Predictions of a model fitted to DFT for known or invented materials

orthorhombic AgCrS4Zr (Imma) by ML-r2SCAN+rVV10 => vibrational free energy at 100 K 34.8 meV/atom
orthorhombic Ag3Sn(100)/HfO2(010) [Pbca] stack by ML-r2SCAN+rVV10 => interface dipole Δ -0.04 eV
monoclinic Ag6Al2Ga2PRh8 (C2/m) by ML-r2SCAN meta-GGA => spectral reflectance R(λ) at 450 nm 50.3 %
orthorhombic Al2LuO6Sc (Pmn2_1) by ML-r2SCAN meta-GGA => magnetic moment per atom 0.000 μ_B/atom
cubic ordered Ba0.5Sr0.5B6 (Fm-3m) by ML-r2SCAN meta-GGA => spectral reflectance R(λ) at 633 nm 29.8 %
tetragonal BrITl (I4/mmm) by ML-r2SCAN with spin–orbit coupling => conduction-band spin-splitting constant α 0.0000 eV Å
YCrF6 (C2/m) by ML-r2SCAN+U => predicted band gap volume deformation potential -1.03 eV
trigonal GeTe3MoH11C17F3 (P3m1) by ML-r2SCAN+rVV10 => bulk modulus of elasticity 21 GPa
Mn4Cr3 (R-3m) by ML-r2SCAN meta-GGA => interband part of Im ε(ω) at a photon energy of 1 eV 20.7
monoclinic Eu4N21Ti13 (C2/m) by ML-r2SCAN meta-GGA => mean atomic volume 11.5 Å3/atom
orthorhombic O9SrTa2Y2 (Cmc2_1) by ML-r2SCAN meta-GGA => binding energy per atom relative to free atoms (SOC included) 7.12 eV atom⁻¹
tetragonal Cu3In12PdSc16 (P4/mmm) by ML-r2SCAN meta-GGA => minimum unscreened plasma energy over polarizations 2.19 eV
monoclinic La4MnS3 (P2/c) by ML-r2SCAN meta-GGA => mass per unit volume 5.50 g/cm3
tetragonal Cl22Gd3Pu3Zr (P4/n) by ML-r2SCAN+rVV10 shifted to the HSE06 gap => static index of refraction (electronic only) 1.81
triclinic LiO8Ru2Sr (P-1) by ML-r2SCAN meta-GGA => conduction-band density-of-states effective mass 7.8 m_0
orthorhombic O10PbSc4Sn (Fdd2) by ML-r2SCAN meta-GGA => vibrational free energy at 50 K 65.6 meV/atom
tetragonal Pt2Sc3Tl (P4/mmm) by ML-r2SCAN meta-GGA => cohesive energy E_c 5.26 eV atom⁻¹
Pb5H16N2O11S2U (P-1) by ML-r2SCAN+rVV10 => mean atomic volume 11.8 Å3/atom
orthorhombic CsKS (Pnma) by ML-r2SCAN+rVV10 => v_m 1.87 km/s
tetragonal AgBa4Ga5Se12 (P-4) by ML-r2SCAN+rVV10 => mean atomic volume 28.0 Å3/atom
orthorhombic sodium permanganate (Cmcm), for T = 300 K by ML-r2SCAN meta-GGA => lattice thermal diffusivity 0.58 mm²/s
tetragonal Ag3Ba2SnZn4 (P-4m2) by ML-r2SCAN meta-GGA => interband part of Im ε(ω) at a photon energy of 1.25 eV 32.9
monoclinic Co6P2SeTe3 (C2/m) by ML-r2SCAN meta-GGA => unscreened free-carrier plasma energy ħω_p 2.69 eV
RbNaInF5 (C2/c), neutral Na vacancy, Na-rich by ML-r2SCAN meta-GGA => total magnetic moment change ΔM 1.05 μ_B